ML-DD-RSH-CAM predicts that Dy on Ge's site in GeSe2 (Fdd2) (remark: further charges may be stable; 4f levels left out) has a (−/0) acceptor level above the valence band of 1.22 eV.

ML-r2SCAN meta-GGA predicts that a (1 1 0)-oriented surface of NaIn7 intermetallic (Fm-3m, no. 225) has a γ_surf of 0.38 J m⁻².

ML-HSE06 hybrid DFT predicts that Ba2In2NiSe2O12 (R3m, no. 160) has a high-frequency dielectric constant ε_∞ of 3.36.

ML-r2SCAN meta-GGA predicts that the strontium tin telluride Sr4SnTe5 (I4, no. 79) has a r2SCAN-calculated ε_inf of 6.88.